To the reader: each result here is what a machine-learned model estimates the named functional would give, not a calculation or measurement. Some random noise has been added.

The entry for the interface between Sn(100) and Fe2P-type Pd2Si(10-11) containing 0.93 ML of S (remark: this method has passed no lab check, and failed one on pairs that react) records the ML-r2SCAN+rVV10 relaxed interfacial work of separation as 1.2 J/m².
For B at an interstitial site trapped by a complex of one vacancy and three As on adjoining lattice sites in germanium, ML-HSE06 gives the interstitial binding energy (relative to the existing neutral cluster and a distant neutral interstitial, positive if bound) as 3.7 eV.
As for S at an interstitial site added to a vacancy with one Sb on neighbouring lattice sites in germanium (remark: all defects neutral), the incremental interstitial binding energy with ML-HSE06 comes out at 3.12 eV.
ML-HSE06 predicts the defect-pair binding energy for the first-neighbour pair formed by a substitutional Zn atom and substitutional Mn in germanium (remark: all defects neutral) to be about 0.4 eV.
The ML-r2SCAN result for the best-site segregation energy (interface minus semiconductor interior) of the Fe interstitial at the interface that Si(111) forms with ScSi (CrB type) (remark: an idealized interface) is -2.08 eV.
Density functional theory with ML-r2SCAN+rVV10 puts the work of separation (relaxed separated slabs minus the joined interface, per unit area, with the impurity on its preferred side) for Sn-ended 211 MAX-type Zr2SnC(0001) coated with Al3Sc(111), with 8.6e14 atoms/cm² of N at the boundary (remark: this method has passed no lab check, and failed one on pairs that react) at 0.7 J/m2.
Q: What is the ML-r2SCAN interfacial work of separation (both surfaces relaxed, impurity retained by the one that binds it more strongly) for Cu(001)/MgB2(10-11) (aluminium diboride structure) with 7.4 atoms of N per square nanometre between film and substrate (remark: not checked against measurements)? A: about 1.4 J/m².
The ML-HSE06 number for the pair binding energy (energy of the isolated neutral defects minus that of the neutral pair) of Mg on a host lattice site with one Nb atom in an interstitial position as its nearest neighbour in Ge is 2.0 eV.
Here the pair stabilization energy (energy saved by combining two neutral defects into a neutral complex) for a complex of a vacant Se site and one Cl atom in place of a host Se atom at nearest-neighbour separation in monolayer WSe2 is given by ML-HSE06 as about 0.9 eV.
Here the defect-defect binding energy for one Na atom in an interstitial position in the first coordination shell of Ti at an interstitial site in Si (Fd-3m) (remark: all defects neutral) is given by ML-HSE06 as 0.9 eV.
The ML-r2SCAN result for the segregation energy per dopant atom of N at an interstitial site at the buried interface of Pd-covered Si(110) (remark: an idealized interface) is -1.1 eV.
In this work, the pair binding energy (neutral charge states, negative if unbound) for the 1NN complex of a vacancy on the Te sublattice with a single Mo atom replacing Zn in zinc-blende ZnTe at the ML-HSE06 level is 0.7 eV.
